Estimates, from a fitted model

# ML-estimated characteristic Debye temperature [K]; ML-estimated formation enthalpy [eV/atom]; ML-estimated thermal conductivity λ [W/(m K)]
Ba₀.₈₅Ir₁.₀₄Rh₂.₉₆As₁₂: 330 -0.53 3.8
ZrMoTi: 270 -0.12 18
Mn₂.₆₆Rh₅B₁.₅Nb₀.₅: 370 -0.44 14
ZrV6Sn6: 400 -0.26 3.6
YCuAsO: 300 -1.93 5.1
Mo₀.₂₁Rh₀.₇₉ (Fm3̄m): 450 -0.17 39
KVNiO₄: 400 -2.11 3.2
Zr₂Ni₀.₁Fe₀.₉: 260 -0.20 9
Nb₂CrTe₃P₃: 320 -0.58 3.1
Mg₃MnRh: 340 -0.27 13
Pt3Hg5: 170 -0.10 42
Pr26Rh8Sn9 (P4/mbm): 180 -0.73 1.9